README: all listed values are machine-learned estimates of what the stated method would give and should not be cited as calculations or measurements. Some random noise has been added.

For the interface between Cr(110) and LaOBr(001) (matlockite structure) containing a sheet density of 1.1e15 H atoms per cm² (remark: not checked against measurements), we find the estimated r2SCAN relaxed film-substrate work of separation to be 0.0 J/m2.
With exchange and correlation described by estimated r2SCAN+rVV10, the relaxed separation energy per unit area for the TiN(001)/WB(112) (α-MoB structure) junction incorporating B at an areal density of 2.6 nm^-2 (remark: this method has passed no lab check, and failed one on pairs that react) is 2.62 J/m².
At the estimated r2SCAN level, the work of separation (relaxed separated slabs minus the joined interface, per unit area, with the impurity on its preferred side) for anti-rutile-type Ti2N(111) covered first with O at an areal density of 5.2 nm^-2 and then with W(110) (remark: not checked against measurements) is about 1.4 J/m2.
Question: For Nb(110) bonded to PtCoO2(01-12) (delafossite structure) with 3/4 ML of O in between (remark: not checked against measurements), what is the relaxed separation work (lower of the values for leaving the impurity on the film or on the substrate) in estimated r2SCAN? Answer: about 1.77 J/m2.
If estimated r2SCAN+rVV10 is used for an overlayer of Sb(0001) on Fe2P-type Pd2Si(11-21) with S at a coverage of 1.43 ML at the buried interface (remark: this method has passed no lab check, and failed one on pairs that react), the resulting relaxed work of separation is 0.3 J/m².
With estimated r2SCAN+rVV10, the work of separation after relaxation for Ta(110) bonded to AlF3(11-20) (rhombohedral trifluoride structure) with Mn at an areal density of 4.3 nm^-2 in between (remark: this method failed a lab check: a work of adhesion's change between two substrates) is about 0.7 J/m².
For Mo(110)/BaO-ended cubic perovskite-type BaTiO3(001) with Mg at a coverage of 0.56 ML between film and substrate (remark: not checked against measurements), the relaxed work of separation (cost per unit area of detaching the film, with the impurity on the more favourable face) expected from estimated r2SCAN is 0.65 J/m2.
For TiAl(101) bonded to rock salt-type CaO(001) with 0.60 ML of Al in between (remark: not checked against measurements), estimated r2SCAN gives the impurity-modified work of separation as about 0.7 J/m².
The estimated r2SCAN+rVV10 result for the relaxed separation work of Ba(110) in contact with rock salt-type VC(110) across an interface containing an amount of F equivalent to 1.00 ML (remark: this method has passed no lab check, and failed one on pairs that react) is 2.08 J/m2.
Modelling the Mo(110)/Pd-ended PdCoO2(0001) (delafossite structure) boundary decorated with an amount of B equivalent to 0.50 ML (remark: this method has passed no lab check, and failed one on pairs that react) with estimated r2SCAN+rVV10, one finds that the interfacial work of separation (both surfaces relaxed, impurity retained by the one that binds it more strongly) is about 5.5 J/m².
For Nb(110) on fluorite-type BaF2(110) with 7.5e14 B atoms per square centimetre where the two meet (remark: this method failed a lab check: a work of adhesion's change between two substrates), estimated r2SCAN+rVV10 gives the impurity-modified work of separation as about 0.7 J/m2.
Turning to V(110) bonded to spinel-type MgAl2O4(001) with a sheet density of 6.9e14 S atoms per cm² in between (remark: not checked against measurements), the estimated r2SCAN relaxed interfacial work of separation amounts to 0.1 J/m2.
Here the relaxed interfacial work of separation for an overlayer of Au(111) on YVO4(100) (zircon structure) with B at an areal density of 13.5 nm^-2 at the buried interface (remark: not checked against measurements) is given by estimated r2SCAN as about 0.85 J/m2.
Note on PtCoO2(11-20) (delafossite structure) covered first with F at a dose of 6.1e14 cm^-2 and then with Ir(111) (remark: this method has passed no lab check, and failed one on pairs that react): separation energy per unit area (after relaxation, impurity kept on the side that minimizes the energy) with estimated r2SCAN+rVV10 is 1.8 J/m².
In this work, the work of separation after relaxation for the W(110)-on-SrO-ended SrTiO3(001) (cubic perovskite structure) interface carrying 11.5 N atoms per square nanometre (remark: not checked against measurements) at the estimated r2SCAN level is 1.35 J/m².
Property: interfacial work of separation (both surfaces relaxed, impurity retained by the one that binds it more strongly); system: Sb(0001) bonded to B-ended aluminium diboride-type ScB2(11-21) with 6.7 Cr atoms per square nanometre in between (remark: not checked against measurements); estimated r2SCAN value: 1.99 J/m2.
The estimated r2SCAN+rVV10 value of the film-substrate work of separation (including relaxation, with the impurity remaining on the surface where it is more stable) for Ni(001) on lithium niobate-type LiTaO3(11-20) with 13.5 atoms of F per square nanometre between them (remark: this method failed a lab check: a work of adhesion's change between two substrates) is 1.07 J/m2.
